Values estimated by a neural network for possibly hypothetical materials (not simulated directly).

1. amorphous Ge6Si3Te64Se27: ML-r²SCAN+rVV10 (remark: a learned potential made the glass) mean coordination 2.3
2. amorphous N17O3Si80 (mass density 2.511 g cm⁻³): ML-r²SCAN+rVV10 (remark: a learned potential made the glass; the potential biases the coordination) mean coordination 3.7
3. amorphous Ge44Nb29Te27: ML-r²SCAN+rVV10 (remark: a learned potential made the glass) mean coordination 6.3
4. amorphous Sb19Ge26S26Te29: ML-r²SCAN+rVV10 (remark: a learned potential made the glass) mean coordination 2.8
5. amorphous Ge65As17Te12S6: ML-r²SCAN+rVV10 (remark: a learned potential made the glass) mean coordination 3.5
6. amorphous As25Ge21S54: ML-r²SCAN+rVV10 (remark: a learned potential made the glass) mean coordination 2.7
7. amorphous Si17Ta12Y71: ML-r2SCAN (remark: a learned potential made the glass) mean coordination 11.7
8. amorphous Te0.7Bi0.3: ML-r²SCAN+rVV10 (remark: a learned potential made the glass) mean coordination 3.1
9. amorphous As9Ge18S20Te53: ML-r²SCAN+rVV10 (remark: a learned potential made the glass) mean coordination 2.5
10. amorphous Ca73Ga19Ti8: ML-r2SCAN (remark: a learned potential made the glass) mean coordination 11.8
11. amorphous B12Ni82Si6: ML-r2SCAN (remark: a learned potential made the glass) mean coordination 12.0
12. amorphous As6Ge6Se88: ML-r²SCAN+rVV10 (remark: a learned potential made the glass) mean coordination 2.2